Surrogate-model predictions for possibly hypothetical materials:

Pt3Ag (1 1 0) surface [Fm-3m, cubic] | ML-r2SCAN | adsorption energy E_ads of H at the r2SCAN level: -0.72 eV
CoMoTeSe2S [P3m1, trigonal] | ML-HSE06 | estimated bandgap energy: 0.00 eV